Estimated by a model fitted to DFT

[estimated DFT (r2SCAN)] TiSi2 (space group Fddd), Pt migration by the vacancy mechanism, C54, on Si's site, paired with a vacancy of Si: migration barrier = 1.32 eV
[ML-predicted hybrid DFT (HSE06)] CaF2 (space group Fm-3m), B on Ca's site next to F on Ca's site (remark: shallow levels aren't counted): transition level above valence band (0/-1) = 6.08 eV
[ML-estimated hybrid DFT (HSE06)] rutile SnO2 (space group P42/mnm), C on O's site next to Se on O's site (remark: shallow levels aren't counted): transition level above valence band (+6/+4) = 1.19 eV
[estimated hybrid DFT (HSE06)] wurtzite GaN, P_N-Co_i pair (remark: shallow levels aren't counted): transition level above valence band (+2/+1) = 1.44 eV
[estimated hybrid DFT (HSE06)] periclase (MgO), La_Mg-H_i pair: binding energy (positive if they attract) (between neutral defects) = 3.29 eV
[ML-hybrid DFT (HSE06)] diamond cubic Si (space group Fd-3m), S_Si-Mn_i pair (remark: shallow levels aren't counted): transition level above valence band (+1/0) = 1.03 eV
[ML-DFT (r2SCAN)] monoclinic ZrO2 (space group P21/c), diffusion of interstitial Re, +5 charge state: migration barrier = 2.61 eV
[ML-hybrid DFT (HSE06)] theta-Al2O3, S_O-Co_i pair (remark: shallow levels aren't counted): transition level above valence band (0/-1) = 5.96 eV